| compound | space group | functional | remark | result |
|---|---|---|---|---|
| SrLaHg7Au5 | R32 | ML-DFT (PBEsol) | - | modulus of rigidity 13 GPa |
| I4/mmm WSi2(001) on P-3m1 ZrS2(0001) | - | ML-r2SCAN+rVV10 with HSE06 band edges | this method failed a lab check | n-type Schottky barrier 0.3 eV |